Estimated by a model fitted to DFT

silicon, O_Si-Be_i pair by ML-predicted HSE06 => energy released by the reaction O_Si(0) + Be_i(0) → O_Si–Be_i(0) 1.9 eV
HfZrO4 (space group Pc), 1NN complex of Sc on the Zr sublattice with the F_O substitutional defect, an ordered alloy by ML-HSE06 => binding energy of the neutral pair 4.97 eV